cubic Nb (110)/orthorhombic Sc₂Te₃ (001) Schottky contact by ML-r2SCAN+rVV10 with HSE06 band edges (remark: this method failed a lab check) => n-SBH 0.11 eV
cubic NdSe (100)/cubic Ge (111) Schottky contact, fit 2 by ML-r2SCAN+rVV10 with HSE06 band edges (remark: this method failed a lab check; 4f levels left out) => n-SBH 0.76 eV
cubic LaRu₂ (111)/cubic GaAs (110) Schottky contact by ML-r2SCAN+rVV10 with HSE06 band edges (remark: this method failed a lab check) => n-SBH 0.72 eV
tetragonal MnPd (001)/hexagonal ZnO (112̄0) Schottky contact by ML-r2SCAN+rVV10 with HSE06 band edges (remark: this method failed a lab check) => n-SBH 0.01 eV